Estimated by a model fitted to DFT

ML-estimated r2SCAN predicts that Be migration by the interstitial mechanism in SiC in P63mc (4H, charge 0) has a migration barrier of 1.74 eV.
ML-estimated HSE06 predicts that W on Hf's site next to W on Hf's site in monoclinic HfO2 has a binding energy (positive if they attract) (W_Hf(-1) + W_Hf(0) → W_Hf–W_Hf(-1)) of 0.29 eV.
ML-estimated HSE06 gives interstitial Cr adjacent to one Be atom in place of a host Zr atom in monoclinic ZrO2 a fixed-charge binding energy (q = +3) of 1.63 eV.
ML-HSE06 predicts that an Al_Ga substitution next to Sb on the Ga site in wurtzite GaN has an equilibrium binding energy at the valence band's top of -0.02 eV.